Neural-network predictions for known or invented materials.

- Ge4Bi5Pd15Au6 (P4/mmm): ML-DFT-r2SCAN compression modulus 124 GPa
- La3Y2Mg (P4/mmm): ML-r2SCAN+rVV10 compression modulus 32.6 GPa
- Ga3Cu6Mo3Pd4W6 (P4/nmm): ML-DFT-r2SCAN compression modulus 212 GPa
- Sc3Cr2Co6Pd (R3m): ML-DFT-r2SCAN compression modulus 129 GPa
- Pr2IrZn (P21/m): ML-DFT-r2SCAN compression modulus 69 GPa
- Zr4AgZn (P4/mmm): ML-DFT-r2SCAN compression modulus 105 GPa
- MgAuZn2Al (P4/m): ML-DFT-r2SCAN compression modulus 88 GPa
- RbY2USb2Se2 (R-3m): ML-r2SCAN+rVV10 compression modulus 48.2 GPa